Estimates, from a fitted model

Columns: ML-estimated fundamental gap [eV]; ML-estimated dielectric constant
CsYSe<sub>2</sub>: 3.16, 10.9
LiYP<sub>2</sub>Se<sub>6</sub>: 2.05, 12.0
La2MnGe2S6O: 2.53, 13.8
Ba<sub>0.75</sub>Ge<sub>0.25</sub>S<sub>3</sub>P: 3.44, 9.1
La3.68Pr0.32Ga2O9: 5.02, 16.6
YVTe<sub>4</sub>: 0.27, 15.6